Source of all values: a machine-learned model estimating the named method's output, not calculations or measurements. Some random noise has been added.

The table lists the ML-estimated r2SCAN segregation energy (energy change on moving the dopant from inside the semiconductor to its most stable interface site) for one Ge atom in place of a host Si atom at the junction of Bi (arsenic type) and Si(001) (remark: an idealized interface) as -0.4 eV.
The ML-estimated r2SCAN prediction for the interface segregation energy (lowest-energy interface site minus semiconductor bulk site) of a single Zn atom replacing Ge at the interface of AuCu (relaxed from COD 9004223) on Ge(001) (remark: an idealized interface) is about -1.07 eV.
Next is Zr at an interstitial site at the PtGe/Si(111) interface (remark: an idealized interface), where ML-estimated r2SCAN puts the segregation energy per dopant atom at -2.2 eV.
With ML-estimated r2SCAN, the segregation energy (dopant energy at the best interface site minus that inside the semiconductor) for S on the Ge sublattice at the Pt/Ge(001) interface (remark: an idealized interface) is -1.9 eV.
The ML-estimated r2SCAN value of the bulk-to-interface segregation energy for Zn at a site normally held by Si at the interface between Nb2Se3 (relaxed from COD 2107255) and Si(110) (remark: an idealized interface) is -1.92 eV.
ML-estimated r2SCAN | interstitial N at the plane of contact between Hf4CuSi4 and Si(001) (remark: an idealized interface) | segregation energy | -2.6 eV
According to ML-estimated r2SCAN, the best-site segregation energy (interface minus semiconductor interior) for Al at an interstitial site located at the Si(001)/Cr3Si boundary (remark: an idealized interface) equals about -2.3 eV.
Turning to the ErSi/Si(110) heterointerface hosting the Zr_i defect (remark: an idealized interface), the ML-estimated r2SCAN dopant segregation energy amounts to -0.9 eV.
This section concerns the O interstitial at the plane of contact between ZrGe and Si(111) (remark: an idealized interface), whose segregation energy (final minus initial energy as the dopant leaves the semiconductor interior for the best interface site) in ML-estimated r2SCAN is -0.4 eV.
ML-estimated r2SCAN predicts the interfacial segregation energy for the Y2In (relaxed from COD 1539401)/Si(111) interface with interstitial Cl (remark: an idealized interface) to be -4.3 eV.
This section concerns the Ni2Ga3/Ge(001) interface with a substitutional N atom (remark: an idealized interface), whose best-site segregation energy in ML-estimated r2SCAN is -1.37 eV.
For a system consisting of substitutional Be at the buried interface of NbAu2-covered Si(001) (remark: an idealized interface), the ML-estimated r2SCAN segregation energy (energy change on moving the dopant from inside the semiconductor to its most stable interface site) is about -1.3 eV.
Q: What is the ML-estimated r2SCAN energy of segregation (dopant at the optimal interface site minus dopant in the semiconductor) for the TaCr2/Si(111) heterointerface hosting a single Sb atom replacing Si (remark: an idealized interface)? A: about -0.97 eV.
Property: interface segregation energy (referenced to the dopant inside the semiconductor, negative if the best interface site attracts it); system: the Sn_Si substitutional defect located at the Si(001)/Zr2Ag boundary (remark: an idealized interface); ML-estimated r2SCAN value: -0.5 eV.
Q: What is the ML-estimated r2SCAN interfacial segregation energy for a substitutional Sn atom at the Sr/Si(001) interface (remark: an idealized interface)? A: -0.9 eV.
